Surrogate-model predictions

Q: What does ML-predicted r²SCAN+rVV10 give for the B-ended aluminium diboride-structured VB$_{2}$(0001)–Rh(111) interface (remark: this method has passed no lab check, and failed one on pairs that react)?
A: The work of separation is 4.99 J m-2.